All results below come from a machine-learned surrogate that estimates what the named method would give; none is a calculation or measurement. Some random noise has been added.

Within ML-predicted HSE06, the binding energy for a single Mg atom replacing Si paired with Ni substituting for Si at nearest-neighbour distance in SiGe (F-43m) (remark: all defects neutral) comes to 0.13 eV.
With ML-predicted r2SCAN, the impurity-modified work of separation for an overlayer of CuPd(110) on spinel-type ZnGa2O4(001) with C at 0.17 monolayer coverage at the buried interface (remark: not checked against measurements) is 1.0 J/m².
[ML-predicted HSE06] The pair binding energy (energy of the isolated neutral defects minus that of the neutral pair) for an extra Pt atom between lattice sites taken up by a vacant Mg site in MgO (Fm-3m) is 7.9 eV.
Based on ML-predicted r2SCAN, the minimum segregation energy (interface minus semiconductor interior, at the most favourable site) for the AuCu3 (relaxed from COD 9013496)/Si(001) heterointerface hosting a single Al interstitial (remark: an idealized interface) is estimated at -1.9 eV.
Applied to the H_C substitutional defect in the first coordination shell of an extra Mn atom between lattice sites in 3C-SiC (remark: all defects neutral), ML-predicted HSE06 gives the pairwise binding energy as about 4.4 eV.
Q: What is the ML-predicted r2SCAN+rVV10 work of separation after relaxation for the Pd(111)-on-BaO-ended BaSnO3(001) (cubic perovskite structure) interface carrying Cl impurities at 5.9e14 cm⁻² (remark: this method failed a lab check: a work of adhesion's change between two substrates)? A: 0.75 J/m².
Applied to Co at an interstitial site at the interface that Si(111) forms with V4As3 (remark: an idealized interface), ML-predicted r2SCAN gives the segregation energy (final minus initial energy as the dopant leaves the semiconductor interior for the best interface site) as about -2.23 eV.
Note that the ML-predicted HSE06 neutral-pair binding energy for GeO2 (P42/mnm) with one Fe atom in an interstitial position sitting right next to a single Sc atom replacing Ge is 3.4 eV.
For an adsorbed Cu atom directly beside an adsorbed Li atom in monolayer WSe2 (remark: all defects neutral), the binding energy at the ML-predicted HSE06 level of theory is about 1.0 eV.
